Estimates, from a fitted model

For each compound: ML-estimated electron work function [eV]; ML-estimated energy of formation [eV/atom]; ML-estimated melting point [kelvins]; ML-estimated bulk modulus [GPa]; ML-estimated hardness [GPa]
As₂Te₂Se, 5.02 -0.08 687 42.2 1.33
SrInSeF, 3.84 -2.2 1148 43.7 1.91
Na6Y2TiS8, 4.32 -1.7 1289 40.2 2.17
Zr5Te6S2, 4.63 -1.3 1725 49.5 2.54
GaRb (P4̄3n, #218), 1.80 -0.17 751 15.8 1.02
Nb₂GeAg₄ (P2₁/c, #14), 4.33 -0.04 1392 137 4.08
Sr₀.₈₈Ta₆Ho₀.₁₂, 2.88 0.09 2266 127 4.21
Ni₃Cs₂S₄, 2.85 -0.9 1277 24.8 1.96
Eu₂LiSI₃N₂, 4.12 -1.3 968 30.5 2.12
NiTe1.98Be0.02, 4.69 -0.22 1103 53 2.04
OH₆NSnCl₃ (Pc, #7), 4.91 -0.79 455 14.2 0.83
BaCuTeI, 4.60 -1.3 1163 31.4 1.26
Tm2Te3, 4.59 -1.5 1809 40.6 2.09
Pd₁.₂Sn₀.₈N₂, 4.78 0.13 1355 173 9.2
Re₂₅Hf₂₁, 3.90 -0.41 2944 221 7.9
CoAgS2, 5.21 -0.39 1255 86 2.67
Ag₂Al₂Tb₂SrS₈, 4.93 -1.6 1426 63 2.97
MoSrS₄, 4.90 -1.1 1284 38.1 1.70
Cs₂SnAs₂S₆, 4.46 -0.72 793 18.7 0.67
AgCr₂SbTe₂, 4.79 -0.24 1116 53 2.57
InBi₁.₆₂Sb₀.₃₈Te₄, 5.06 -0.26 840 35.7 0.60
CuTl, 3.89 0.09 710 57 1.48
HfB₀.₈₆₄Cl₀.₀₉₆, 3.83 -0.9 2735 191 18.3
Ni7Mo6, 4.78 -0.08 1705 245 6.8
La0.28Ca0.72B6, 2.60 -0.44 2666 166 29.9
Co₅Cu₃, 4.65 0.05 1419 157 2.26
Mg0.9Pd0.1, 3.62 -0.17 895 42.8 1.72
Si₂N, 4.43 -0.45 1643 94 15.4
Rb3Se4, 3.71 -1.0 713 16.8 0.87
Mg₂SrAs₂, 3.92 -1.1 1755 48.6 4.19
TaInSe₄ (C2/m, #12), 5.28 -0.72 1228 37.9 1.76
Ca₀.₅₇Fe₀.₄₃Cr₂O₄, 4.32 -2.4 2092 176 10.9